Machine-learning estimates, not calculations

Formula  Functional  Remark  Ideal work of separation [J m⁻²]
Cs2S(100) [Pnma] on a LaAlO3(01-12) [R-3c] substrate  surrogate r2SCAN+rVV10  -  1.12
Ibam SiS2(100) on P63/mmc BaAgSb(0001)  surrogate r2SCAN+rVV10  -  0.31
NdGa2(0001) [P6/mmm] on a FePd(101) [P4/mmm] substrate  surrogate r2SCAN+rVV10  -  3.12
ErSb(100) [Fm-3m] on a ZrW2(100) [Fd-3m] substrate  surrogate r2SCAN+rVV10  -  2.57
P63/mmc La(0001) on P42/mnm SnO2(110)  surrogate r2SCAN+rVV10  this method failed a lab check: work of separation  3.15
NiB(110) [Cmcm] on a CoB(110) [Pnma] substrate  surrogate r2SCAN+rVV10  -  4.8